A fitted model's guesses for possibly hypothetical materials

[ML-DFT-r2SCAN] Fe6W5Ir (Immm, orthorhombic): bulk modulus B0 = 244 GPa
[ML-r²SCAN with HSE06 band edges] Mg3Ti3Sb2Pb6O22 (R-3, rhombohedral), O_i defect, in the growth limit that most favours this defect (remark: further charges may be stable): defect formation enthalpy with the Fermi energy at midgap = 1.95 eV